# Neural-network predictions for materials that may not exist

We ran ML-r2SCAN on tetragonal Co3Ge2 (No. 123) and found that its plasma energy ħω_p is 3.78 eV.

We ran ML-r2SCAN on tetragonal PdMg5 (No. 123) and found that its plasma energy ħω_p is 6.71 eV.

We ran ML-r2SCAN on trigonal Ru2Ir4Co4Sc3La13 (No. 164) and found that its plasma energy ħω_p is 2.22 eV.

When Mg6Ga5Al (Immm) is calculated with ML-r2SCAN, the plasma energy ħω_p is 9.05 eV.

We ran ML-r2SCAN on orthorhombic AlGa2Hf2 (No. 43) and found that its plasma energy ħω_p is 3.55 eV.

We ran ML-r2SCAN on rhombohedral Pd3Fe17Ho2 (No. 166) and found that its plasma energy ħω_p is 3.30 eV.

When monoclinic GaZn4Ir (No. 15) is calculated with ML-r2SCAN, the plasma energy ħω_p is 3.58 eV.

We ran ML-r2SCAN on La3Mg3Ga8 (Immm) and found that its plasma energy ħω_p is 3.12 eV.

We ran ML-r2SCAN on ZnPd3 (Pm-3m) and found that its plasma energy ħω_p is 6.28 eV.

When orthorhombic Ca9Ge3B4Mo3Au6 (No. 65) is calculated with ML-r2SCAN, the plasma energy ħω_p is 2.31 eV.

We ran ML-r2SCAN on orthorhombic AlIr3Y3 (No. 63) and found that its plasma energy ħω_p is 2.99 eV.

We ran ML-r2SCAN on La2Pd6Si (Fm-3m) and found that its plasma energy ħω_p is 3.63 eV.

When Sr18La6Mg3AlZn8 (R3) is calculated with ML-r2SCAN, the plasma energy ħω_p is 1.24 eV.

We ran ML-r2SCAN on Rb8TlHg3Pt4 (P-3m1) and found that its plasma energy ħω_p is 1.76 eV.

When hexagonal In3AuPt2Sc3 (No. 189) is calculated with ML-r2SCAN, the plasma energy ħω_p is 3.47 eV.

When VAu (C2/m) is calculated with ML-r2SCAN, the plasma energy ħω_p is 3.50 eV.

We ran ML-r2SCAN on rhombohedral PtSr2 (No. 166) and found that its plasma energy ħω_p is 2.63 eV.

We ran ML-r2SCAN on Pd6GaSn (P4/mmm) and found that its plasma energy ħω_p is 4.04 eV.

We ran ML-r2SCAN, from the Fermi surface on Sn4GeSb3 (Pm-3m) and found that its ⟨ħω_p⟩ is 8.51 eV.

When La13MgAl3Sn3Ru (I-4m2) is calculated with ML-r2SCAN, the plasma energy ħω_p is 1.51 eV.

When tetragonal Pt3Pd8Nb15Mn4 (No. 81) is calculated with ML-r2SCAN, the plasma energy ħω_p is 2.50 eV.

We ran ML-r2SCAN+rVV10 on orthorhombic CuPdVP2 (No. 25) and found that its plasma energy ħω_p is 2.61 eV.

We ran ML-r2SCAN on orthorhombic Al2Ni4MnMg (No. 38) and found that its plasma energy ħω_p is 4.72 eV.

When tetragonal In2FeZrLa (No. 129) is calculated with ML-r2SCAN, the plasma energy ħω_p is 2.48 eV.

We ran ML-r2SCAN on monoclinic SnCr5Se8 (No. 8) and found that its plasma energy ħω_p is 1.26 eV.

When tetragonal Ni15RhMn4 (No. 123) is calculated with ML-r2SCAN, the plasma energy ħω_p is 5.09 eV.

When Pt3Al5Si (C2/c) is calculated with ML-r2SCAN, the plasma energy ħω_p is 6.40 eV.

We ran ML-r2SCAN, from the Fermi surface on monoclinic Pd2Ba6N (No. 14) and found that its ⟨ħω_p⟩ is 1.39 eV.

We ran ML-r2SCAN on triclinic RuNi3Sc2 (No. 2) and found that its plasma energy ħω_p is 2.89 eV.

When orthorhombic InTi3N (No. 63) is calculated with ML-r2SCAN, the plasma energy ħω_p is 3.16 eV.

We ran ML-r2SCAN on monoclinic Sn2Mg8Si (No. 12) and found that its plasma energy ħω_p is 4.75 eV.

We ran ML-r2SCAN on orthorhombic In3Ag2La (No. 71) and found that its plasma energy ħω_p is 3.60 eV.